CaLa2FeS5 in I4/mcm, (102) surface, from the bulk band edges
functional: ML-r²SCAN
ionization potential: 4.41 eV

SrSi(PO4)2 in C2/m, (100) surface, from the bulk band edges
functional: ML-r²SCAN
ionization potential: 9.67 eV

monoclinic BaVSb₂O₈(2 0 1̄) surface in No. 14, from the bulk band edges
functional: ML-r2SCAN+U
ionization potential: 5.93 eV

TiBO3 in C2/c, (13-3) surface, from the bulk band edges
functional: ML-HSE
ionization potential: 5.54 eV

tetragonal Y₁₁Ta₄TcO₂₈(1 0 1) surface in No. 88, from the bulk band edges
functional: ML-HSE
ionization potential: 5.13 eV

monoclinic Ba₂CaWO₆(0 0 1) surface in No. 14, from the bulk band edges
functional: ML-HSE
ionization potential: 5.24 eV

orthorhombic CaY₂O₄(0 0 1) surface in No. 62, from the bulk band edges
functional: ML-r²SCAN
ionization potential: 6.06 eV

orthorhombic Ra₅Se₄S(1 0 5) surface in No. 71, from the bulk band edges
functional: ML-HSE
ionization potential: 4.82 eV

monoclinic ScSi₂O₆(0 1 1) surface in No. 13, from the bulk band edges
functional: ML-r²SCAN
ionization potential: 8.20 eV

Ra2BaWO6 in Fm-3m, (311) surface, from the bulk band edges
functional: ML-r²SCAN
ionization potential: 4.44 eV

tetragonal Y₂OSe₂(1 1 1) surface in No. 129, from the bulk band edges
functional: ML-HSE
ionization potential: 5.30 eV

TlCuZn10S12 in P3, (10-13) surface, from the bulk band edges
functional: ML-HSE
ionization potential: 6.07 eV

BaMg4Rh2O8 in P2, (100) surface, from the bulk band edges
functional: ML-HSE
ionization potential: 3.84 eV

monoclinic SbAs₃S₆(1 0 2̄) surface in No. 11, from the bulk band edges
functional: ML-HSE
ionization potential: 5.62 eV

orthorhombic Ca₂Nb₂O₇(1 3 0) surface in No. 36, from the bulk band edges
functional: ML-HSE
ionization potential: 7.15 eV

orthorhombic SrEr₂Se₄(1 0 0) surface in No. 62, from the bulk band edges
functional: ML-HSE
remark: 4f levels left out
ionization potential: 4.99 eV

tetragonal NdTlOSe(1 0 1) surface in No. 129, from the bulk band edges
functional: ML-r²SCAN
remark: 4f levels left out
ionization potential: 4.06 eV

triclinic BaBiSe₂F(0 1 2) surface in No. 2, from the bulk band edges
functional: ML-r2SCAN+rVV10
ionization potential: 5.29 eV

Bi2OTe2 in P4/nmm, (001) surface, from the bulk band edges
functional: ML-HSE
ionization potential: 5.22 eV

SrPbHf2O6 in R3, (01-12) surface, from the bulk band edges
functional: ML-r²SCAN
ionization potential: 5.16 eV

olivine-type LiScGeO₄(1 0 0) surface, from the bulk band edges
functional: ML-HSE
ionization potential: 6.46 eV

Ag2GaLaO4 in I-4, (100) surface, from the bulk band edges
functional: ML-HSE
ionization potential: 6.29 eV

tetragonal SrSnP₂(1 1 6) surface in No. 122, from the bulk band edges
functional: ML-HSE
ionization potential: 4.35 eV

orthorhombic SrBiO₂Cl(0 1 0) surface in No. 63, from the bulk band edges
functional: ML-r²SCAN
ionization potential: 6.29 eV